Surrogate-model predictions

ML-estimated r2SCAN+rVV10 run on Fd-3m TiW(111) [bcc (111)] on P-3m1 PtTe2(0001) finished: ideal work of separation = 2.77 J m-2
ML-estimated r2SCAN+rVV10 run on Cmcm CaAg(010) on P6/mmm ThNi2(0001) finished: ideal work of separation = 2.32 J m-2